None of the values below was calculated or measured; each is a machine-learned estimate of what the named method would yield. Some random noise has been added.

System: interstitial oxygen at the Si(110) face beneath a layer of V$_{3}$Ge (remark: an idealized interface); functional: ML-r2SCAN; interface segregation energy (referenced to the dopant inside the semiconductor, negative if the best interface site attracts it): 0.02 eV.
The ML-r2SCAN value of the interface segregation energy (lowest-energy interface site minus semiconductor bulk site) for a substitutional antimony atom at an interface site in the amorphous Y$_{0.8}$Ta$_{0.2}$O$_{1.7}$/SiGe$_{3}$(001) stack (remark: an idealized interface; a learned potential made the glass) is about -0.8 eV.
ML-r2SCAN predicts the segregation energy (negative when the best interface site is more stable than a site inside the semiconductor) for zinc at a site normally held by Si at the plane of contact between PdSi (MnP type) and SiGe(110) (remark: an idealized interface) to be -1.23 eV.
The ML-r2SCAN result for the segregation energy of beryllium on the Si sublattice at the interface of NbGe$_{2}$ (CrSi2 type) on Si(110) (remark: an idealized interface) is about -1.86 eV.
The value we adopt for the ML-r2SCAN energy of segregation (dopant at the optimal interface site minus dopant in the semiconductor) of the amorphous Sc$_{0.9}$Al$_{0.1}$O$_{1.5}$/Si(001) heterointerface hosting an extra lithium atom between lattice sites (remark: an idealized interface; a learned potential made the glass) is -1.75 eV.
When the amorphous Ho$_{0.7}$Si$_{0.3}$O$_{1.41}$N$_{0.16}$/Ge(001) interface with the Hf_i defect (remark: an idealized interface; a learned potential made the glass) is treated with ML-r2SCAN, the bulk-to-interface segregation energy is -8.2 eV.
For one tantalum atom in an interstitial position where Fe$_{3}$Si meets Si(111) (remark: an idealized interface), the best-site segregation energy (interface minus semiconductor interior) at the ML-r2SCAN level of theory is -4.7 eV.
System: interstitial platinum at an interface site in the WGe$_{2}$/Si(001) stack (remark: an idealized interface); functional: ML-r2SCAN; segregation energy (negative when the best interface site is more stable than a site inside the semiconductor): -1.7 eV.
With the ML-r2SCAN functional, the interface segregation energy (referenced to the dopant inside the semiconductor, negative if the best interface site attracts it) for one zinc atom in an interstitial position at the interface that Si(001) forms with ScCu (remark: an idealized interface) works out to -2.2 eV.
Next is Hf$_{2}$Si on SiGe(001) with an extra niobium atom between lattice sites at the interface (remark: an idealized interface), where ML-r2SCAN puts the minimum segregation energy (interface minus semiconductor interior, at the most favourable site) at about -1.8 eV.
The ML-r2SCAN prediction for the segregation energy (final minus initial energy as the dopant leaves the semiconductor interior for the best interface site) of Zr$_{5}$Ge$_{3}$ on SiGe(110) with the tellurium-on-Si substitution at the interface (remark: an idealized interface) is -2.68 eV.
In this work, the segregation energy (minimum dopant energy over interface sites minus its energy within the semiconductor) for the aluminum interstitial at the RhSb/Si(001) interface (remark: an idealized interface) at the ML-r2SCAN level is -2.56 eV.
